According to ML-DFT (r2SCAN), ordered Mg0.2Zn0.8S (11-20) (space group P3m1) has an ionization potential of 6.36 eV.
According to ML-r2SCAN, quasi-harmonic to first order, BP (space group Fm-3m) has a mean linear thermal expansion at 300 K by r2SCAN of 7.5 10⁻⁶/K.
At the ML-r2SCAN+rVV10 level, Mn2SnTe (10-11) (space group P-6m2) shows a surface energy of 0.78 J/m².
At the ML model of a dielectric-dependent hybrid with spin–orbit coupling level, BaTiO3/AgSbO3 on BaTiO3(001) (remark: this method failed a lab check) shows an electron barrier from the first layer into the second of -1.86 eV.
At the ML-r2SCAN+rVV10 level, a tetragonal Hf3Te2(001)/cubic Cu(110) stack, lattice match 3 (remark: this method failed a lab check) shows a work of separation of 1.10 J/m².
At the ML-DFT (r2SCAN) level, amorphous Co86Ta7B7 (remark: a learned potential made the glass; the modulus is about 15% above a fully relaxed glass's) shows a Young's modulus of 164 GPa.
At the ML-r2SCAN+rVV10 level, BaHgSnS4 (110) (space group Cmc21) shows an ionization potential of 5.99 eV.
At the ML-r2SCAN+rVV10 level, a dilute solid solution of gold in Sb (space group C2/m) shows a heat of solution from its element of 0.38 eV.
According to ML-DFT (r2SCAN), Sc2Ti2Pd3C5 (space group P-3m1) has a predicted band gap of 0.00 eV.
According to ML-hybrid DFT (HSE06), N on O's site in LaYTiO5 (space group Cm) (remark: further charges may be stable) has a transition level above valence band (0/-1) of 1.89 eV.
According to ML-DFT (r2SCAN), an amorphous SiO2/HfO2 stack with an oxide layer whose cations are 75% gadolinium and 25% niobium (remark: a learned potential made the glass; this method failed a lab check; the HfO2 is largely crystalline) has a threshold shift of -0.305 V.
At the ML model of a learned potential level, amorphous Ta45Se29Sr26 oxide shows a density of 5.56 g/cm³.
At the ML-r2SCAN+rVV10 with HSE06 band edges level, SnS2 monolayer contacted by Cu(111) (remark: this method failed a lab check) shows an electron barrier of 0.25 eV.
According to ML-hybrid DFT (HSE06), the (12-31) surface of SrRh2Se4 (space group P-6) (from the bulk band edges) has an ionization potential of 5.31 eV.
According to an ML model of a dielectric-dependent hybrid with spin–orbit coupling, the YInO3/LaInO3 heterojunction on a (001) PbHfO3 substrate (remark: this method failed a lab check) has an electron barrier from the first layer into the second of 0.21 eV.
At the ML-DFT (r2SCAN) level, Sc2Co2Ru2SnSb (space group P4mm) shows a bulk modulus of 153 GPa.
At the ML-hybrid DFT (HSE06) level, C6H4Cl2N2NiS (space group Pmma) shows an electronic permittivity of 3.33.
According to ML-r2SCAN+rVV10, Hg(HCl)2(AsCl6)2 (space group P-1) (remark: without LO-TO splitting) has a top optical phonon of 1851 cm⁻¹.
According to ML-r2SCAN+U, Ba3PdO4 (space group R-3c) has a predicted band gap of 1.43 eV.
At the ML-hybrid DFT (HSE06) level, BeCdSn4TeSe5 (space group Cc) shows a predicted band gap of 1.23 eV.
According to an ML model of a dielectric-dependent hybrid with spin–orbit coupling, the CaHf0.25Zr0.75O3/NaNbO3 heterojunction on a (001) SrTiO3 substrate (remark: this method failed a lab check) has an electron barrier from the first layer into the second of -2.62 eV.
At the ML-DFT (r2SCAN) level, Mg2Pt5Ge (001) (space group Cmc21) shows an adsorption energy of H2O by r2SCAN of -0.59 eV.
At the ML-DFT (r2SCAN) level, TaNi2Pt9 (space group P4/mmm) shows a predicted band gap of 0.00 eV.
According to ML-DFT (r2SCAN), the Ru3Co/amorphous ZrO2 interface, with 2 interfacial O atoms per nm² (remark: a learned potential made the glass; this method failed a lab check) has an effective work function of 4.66 eV.
According to ML-hybrid DFT (HSE06), Y3PPdO8 (space group I-42d) has a predicted band gap of 2.93 eV.
According to ML-hybrid DFT (HSE06), HgGeSbTe (space group Pca21) has a predicted band gap of 0.17 eV.
At the ML-r2SCAN+rVV10 with HSE06 band edges level, cubic CsBr(110) on a rhombohedral MgTiO3(10-14) substrate shows a valence offset (film less substrate) of 0.98 eV.
According to ML-DFT (LDA), LaCaSi3 (010) (space group Pmn21) has a surface energy of 0.91 J/m².
According to ML-HSE06 on a learned potential's paths, migration of the Y vacancy in YGaAs4O13 (space group P4/nmm) (ion charge: 3, path: the easiest) has a migration barrier of 3.42 eV.
At the ML-DFT (r2SCAN) level, Sc6Ru5Au (space group Immm) shows a predicted band gap of 0.00 eV.
At the ML-DFT (r2SCAN) level, CaAlSiN3 (space group P21) shows a shear modulus of 104 GPa.
According to ML-r2SCAN+rVV10, RbTiVS4 (001) (space group Cm) has a surface energy of 0.34 J/m².